Estimates for ideal, clean interfaces

ML-estimated r2SCAN+rVV10 predicts that Pm-3m Ni3Si(111) on Cmc21 Mg2PN3(100) (remark: this method failed a lab check: work of separation) has a work of separation of 1.46 J/m². ML-estimated r2SCAN+rVV10 gives the hexagonal Sr(10-11)/cubic Cs(110) interface a work of separation of 0.32 J/m². ML-estimated r2SCAN+rVV10 predicts that the tetragonal CuInS2(110)/hexagonal CrSi2(10-10) interface has a work of separation of 1.68 J/m². ML-estimated r2SCAN+rVV10 gives Fd-3m LuIr2(110) on P-3m1 TiSe2(0001) a work of separation of 1.73 J/m². ML-estimated r2SCAN+rVV10 predicts that the tetragonal SrGa4(101)/orthorhombic Y3Ge5(011) interface has a work of separation of 1.58 J/m². ML-estimated r2SCAN+rVV10 predicts that the rhombohedral PdCoO2(01-12)/trigonal CaMg2As2(10-11) interface (remark: this method failed a lab check: work of separation) has a work of separation of 1.01 J/m². ML-estimated r2SCAN+rVV10 gives the orthorhombic Ag3Sn(001)/tetragonal Ta2Ni(110) interface a work of separation of 3.27 J/m². ML-estimated r2SCAN+rVV10 gives Fm-3m Au(110) on R-3m RbHoSe2(0001) (remark: this method failed a lab check: work of separation) a work of separation of 0.43 J/m². ML-estimated r2SCAN+rVV10 gives Cmcm BaPd(010) on C2/m TaAs2(10-1) a work of separation of 1.52 J/m². ML-estimated r2SCAN+rVV10 gives the cubic ScSb(100)/rhombohedral Ba2BiSbO6(10-14) interface (remark: this method failed a lab check: work of separation) a work of separation of 1.45 J/m². ML-estimated r2SCAN+rVV10 predicts that the cubic Pd(111)/rhombohedral PdCoO2(0001) interface has a work of separation of 4.44 J/m². ML-estimated r2SCAN+rVV10 predicts that the rhombohedral B13C2(01-15)/tetragonal V3B2(100) interface has a work of separation of 4.85 J/m². ML-estimated r2SCAN+rVV10 gives the monoclinic Cu6Sn5(100)/tetragonal InGaP2(100) [zincblende (110)] interface (remark: this method failed a lab check: work of separation) a work of separation of 1.19 J/m². ML-estimated r2SCAN+rVV10 predicts that the cubic IrP3(100)/cubic CaSe(100) interface has a work of separation of 0.5 J/m². ML-estimated r2SCAN+rVV10 predicts that the hexagonal TiSe(10-10)/tetragonal W5Si3(100) interface has a work of separation of 1.46 J/m². ML-estimated r2SCAN+rVV10 predicts that the cubic ScSb(100)/tetragonal AuI(001) interface (remark: this method failed a lab check: work of separation) has a work of separation of 0.37 J/m². ML-estimated r2SCAN+rVV10 gives NiAl(110) deposited on Sr-terminated SrZrO3(010) (remark: this method failed a lab check: a work of adhesion's change between two substrates) a work of separation of 1.08 J/m². ML-estimated r2SCAN+rVV10 gives Pnma PtSi(101) on F-43m BN(110) (remark: this method failed a lab check: work of separation) a work of separation of 0.98 J/m². ML-estimated r2SCAN+rVV10 gives the cubic Ir2P(110)/cubic Co(100) interface a work of separation of 3.84 J/m². ML-estimated r2SCAN+rVV10 gives the hexagonal MoS2(0001)/tetragonal CuInS2(101) interface a work of separation of 0.27 J/m². ML-estimated r2SCAN+rVV10 gives the cubic ZrW2(110)/rhombohedral RbErS2(10-11) interface (remark: this method failed a lab check: work of separation) a work of separation of 1.53 J/m². ML-estimated r2SCAN+rVV10 gives Ru(0001) deposited on LaPO4(001) (remark: this method failed a lab check: a work of adhesion's change between two substrates) a work of separation of 0.96 J/m². ML-estimated r2SCAN+rVV10 gives the trigonal CaMg2As2(10-11)/tetragonal CuInS2(101) interface a work of separation of 0.68 J/m². ML-estimated r2SCAN+rVV10 gives the cubic TmIn3(110)/cubic YIr2(110) interface a work of separation of 3.38 J/m².